Task: estimate the ML-r²SCAN result for the monoclinic KCu₃Se₂ (010) surface in C2/m, monoclinic.
Answer: surface energy 0.3 J m⁻²

Q: What does ML-r²SCAN+U give for K3Fe2O4 in Fdd2 (at 300 K)?
A: The phonon thermal conductivity of the isotopically pure crystal is 1.6 W m⁻¹ K⁻¹.

Q: What does ML-r²SCAN give for S at infinite dilution in Pd?
A: The E_sol relative to the pure solute element is 0.3 eV.

Task: estimate the ML model of a dielectric-dependent hybrid + spin-orbit coupling result for the β-Al₀.₂₅Ga₁.₇₅O₃–β-Al₁.₂₅In₀.₂₅Ga₀.₅O₃ heterointerface on β-Al₁.₂₅Ga₀.₇₅O₃(001) (remark: this method failed a lab check).
Answer: band offset VBM(β-Al₀.₂₅Ga₁.₇₅O₃) − VBM(β-Al₁.₂₅In₀.₂₅Ga₀.₅O₃) 0.2 eV

Task: estimate the ML-r²SCAN result for the hexagonal Ho₂CTe (101̄0) surface in P6₃/mmc, hexagonal.
Answer: E_vac − EF 4.0 eV

Task: estimate the ML-r²SCAN result for the Cr–Fe antisite pair in tetragonal Ti₅CrFe₄ in P4/mmm, tetragonal (charge: 0).
Answer: defect formation energy E_form of a closely spaced antisite pair 0.1 eV

Task: estimate the ML model of the study of a defect (r²SCAN, against HSE06's band edges) result for Mg on Ga's site in GaAl4Sb5 in Imm2 (remark: further charges may be stable).
Answer: E_f(defect) at EF = (EV + EC)/2 for the most favorable chemical potentials 0.1 eV

Task: estimate the ML-r²SCAN result for a film of Sc₃FeC₄ on AlGaSb₂(110).
Answer: interface energy E_int 0.3 J m⁻²

Q: What does ML-r²SCAN give for the (311) surface of VCo2Cu in Fm-3m?
A: The E_vac − EF is 4.3 eV.

Task: estimate the ML-r²SCAN+U result for Mn3GeO8 in C2/m.
Answer: bulk elastic modulus 239 GPa

Task: estimate the ML-r²SCAN+rVV10 result for amorphous Nb63Bi34La3 oxide (remark: a learned potential made the glass).
Answer: elastic modulus (E) 61 GPa

Q: What does ML-r²SCAN+rVV10 give for bilayer MnP₂Te₄ (remark: this method failed a lab check)?
A: The W_sep is 0.31 J m⁻².

Q: What does an ML model of a dielectric-dependent hybrid + spin-orbit coupling give for the LaScO₃–CaSnO₃ heterointerface on BaTiO₃(001) (remark: this method failed a lab check)?
A: The band offset CBM(CaSnO₃) − CBM(LaScO₃) is -2.2 eV.

Task: estimate the ML-r²SCAN with HSE06 band edges result for magnesium on the lanthanum site in tetragonal LaCdAsO in I4/mcm, tetragonal (at the allowed chemical potentials that minimize its formation energy) (remark: further charges may be stable).
Answer: defect formation energy at mid-gap 0.9 eV

Q: What does ML-r²SCAN give for amorphous As80Al20 oxynitride with 37% N (remark: a learned potential made the glass)?
A: The energy of formation is -1.5 eV atom⁻¹.

Task: estimate the ML-HSE result for monoclinic Na₃PaSe₄ in P2/c, monoclinic.
Answer: estimated E_gap 2.5 eV

Task: estimate the ML-r²SCAN result for a neutral O vacancy in Ca2Ta2O7 in Pcca (O-rich).
Answer: ΔEf 6.4 eV

Task: estimate the ML-GGA-PBEsol result for the orthorhombic Li₂ZnGeO₄ (010) surface in Pmn2₁, orthorhombic.
Answer: IP 6.2 eV

Task: estimate the ML-r²SCAN+rVV10 result for amorphous gallium silicon germanium oxide (Si/(Ga+Si+Ge) = 0.2, Ge/(Ga+Si+Ge) = 0.15) (remark: a learned potential made the glass).
Answer: elastic modulus (E) 88 GPa

Task: estimate the ML-HSE result for the (0001) surface of Rb2LiIrCl6 in P-3m1 (from the bulk band edges).
Answer: IP 6.0 eV

Task: estimate the ML-r²SCAN+rVV10 result for triclinic FeTa₂S₆ in P1, triclinic (remark: without LO-TO splitting).
Answer: maximum zone-center phonon frequency (no LO-TO splitting) 427 cm-1

Task: estimate the ML-r²SCAN result for rhombohedral Zn₅Cd₂Ge₃F₂₆ in R3̄, rhombohedral.
Answer: hole effective mass 7 m0

Task: estimate the ML-r²SCAN with hybrid band edges result for amorphous Hf0.7Sr0.3O1.7 on GaN (remark: a learned potential made the glass; this method failed a lab check).
Answer: conduction band offset (Hf₀.₇Sr₀.₃O₁.₇ relative to GaN) 2.0 eV

Task: estimate the ML-HSE result for the cubic SrSe (211) surface in Pm3̄m, cubic (from the bulk band edges).
Answer: IP 4.3 eV